ML-r²SCAN+rVV10 with HSE06 band edges gives the WN(0001)/hexagonal CdSe(11-20) interface (remark: this method failed a lab check) a Schottky barrier height for electrons of -0.38 eV.

ML-HSE06 + SOC predicts that the interface of In0.25Ga0.75As0.3125P0.6875 with In0.4375Al0.3125Ga0.25P, pseudomorphic on GaAs(001) (remark: this method failed a lab check) has a conduction band discontinuity ΔE_c (positive if higher in the second layer) of 0.06 eV.

ML-PBEsol gives an Al3Re4(001) slab (No. 129) a WF of 3.44 eV.

ML-r²SCAN+rVV10 gives bilayer LiClO2 (remark: this method failed a lab check) a work of separation of 0.285 J/m².

ML-r²SCAN+U predicts that Sr3V3CuB2O13 (Ima2) has an electron effective mass m* of 3.3 m_e.

ML-r2SCAN predicts that ScZrMn4 (F-43m) has a room-temperature resistivity of 55 micro-ohm cm.

ML-r²SCAN with HSE06 band edges predicts that diamond(110) contacted by TiCr2 (remark: this method failed a lab check) has a Schottky barrier height for electrons of 4.22 eV.

ML-r²SCAN+D4 gives a Bi4P2Te3(10-10) slab (No. 164) an ionization potential of 4.85 eV.